## MnNaBr₃ (Cccm, orthorhombic)
ML-r2SCAN+U+rVV10 shifted to the HSE06 gap results
birefringence at 589 nm: 0.025

## KLaSe2 (R-3m)
ML-r2SCAN+rVV10 shifted to the HSE06 gap results
birefringence at 589 nm: 0.172

## C₁₂H₈MnN₈ (P2₁, monoclinic)
ML-r2SCAN+rVV10 shifted to the HSE06 gap results
birefringence at 589 nm: 0.36

## ZnSnO3 (Pnma)
ML-r2SCAN shifted to the HSE06 gap results
birefringence at 589 nm: 0.0215

## CuIn₂AsS₄ (I4̄, tetragonal)
ML-r2SCAN shifted to the HSE06 gap results
birefringence at 589 nm: 0.179

## BiRaO₂Br (Cmcm, orthorhombic)
ML-r2SCAN+rVV10 shifted to the HSE06 gap results
birefringence at 589 nm: 0.099

## LiBSe₂ (Pna2₁, orthorhombic)
ML-r2SCAN shifted to the HSE06 gap results
birefringence at 589 nm: 0.043

## Be₂Fr₂Rb₄O₅ (C2/c, monoclinic)
ML-r2SCAN shifted to the HSE06 gap results
birefringence at 589 nm: 0.038

## Ti₂HfGeO₈ (C2, monoclinic)
ML-r2SCAN shifted to the HSE06 gap results
birefringence at 589 nm: 0.130

## Ga₂As₂H₂IBr (Pm, monoclinic)
an ML model of an independent-particle absorption spectrum (r2SCAN, shifted to HSE06's gap) results
birefringence at 589 nm: 0.36

## SnZr₂O₅ (P4/mmm, tetragonal)
ML-r2SCAN shifted to the HSE06 gap results
birefringence at 589 nm: 0.086

## La4Te3S4 (C2/m)
ML-r2SCAN+rVV10 shifted to the HSE06 gap results
birefringence at 589 nm: 0.48

## NaSbAl2O6 (Cc)
ML-r2SCAN shifted to the HSE06 gap results
birefringence at 589 nm: 0.026

## PbY₃Cs₃O₈ (R3̄m, rhombohedral)
ML-r2SCAN shifted to the HSE06 gap results
birefringence at 589 nm: 0.093

## Cs2Pt3Se4 (Fmmm)
ML-r2SCAN+rVV10 shifted to the HSE06 gap results
birefringence at 589 nm: 0.239

## C₄H₉CsO₇ (P1̄, triclinic)
ML-r2SCAN+rVV10 shifted to the HSE06 gap results
birefringence at 589 nm: 0.094

## ScLiSe₂ (P3m1, trigonal)
ML-r2SCAN shifted to the HSE06 gap results
birefringence at 589 nm: 0.158

## CuZn₁₅PrCaS₁₇ (Fdd2, orthorhombic)
ML-r2SCAN shifted to the HSE06 gap results
birefringence at 589 nm: 0.031

## AgBOS (P2₁, monoclinic)
ML-r2SCAN+rVV10 shifted to the HSE06 gap results
birefringence at 589 nm: 0.28

## C₁₅H₁₅FBa₄S₄ (P1̄, triclinic)
ML-r2SCAN+rVV10 shifted to the HSE06 gap results
birefringence at 589 nm: 0.198

## Li₂KSe₂S (P3m1, trigonal)
ML-r2SCAN+rVV10 shifted to the HSE06 gap results
birefringence at 589 nm: 0.69

## ScNiCsBr₆ (P312, trigonal)
ML-r2SCAN+U+rVV10 shifted to the HSE06 gap results
birefringence at 589 nm: 0.029

## U₄Na₃KH₈O₂₄ (P1, triclinic)
ML-r2SCAN shifted to the HSE06 gap results
birefringence at 589 nm: 0.118

## MoCaCrCl₆ (P3̄1c, trigonal)
ML-r2SCAN+U+rVV10 shifted to the HSE06 gap results
birefringence at 589 nm: 0.053